Compound & Symmetry & Case & Method & Thermal diffusivity of the lattice [mm²/s] \\
\hline
Sc2CaTe4 & C2/m & at 300 K & ML-r2SCAN+rVV10 & 2.79 \\